Calculated results with some random noise added

Crystal & System & Theory & Binding energy of the neutral pair [eV] \\
\hline
polar orthorhombic HfO2 & Zr on Hf's site next to interstitial O & approximate HSE06 & -0.77 \\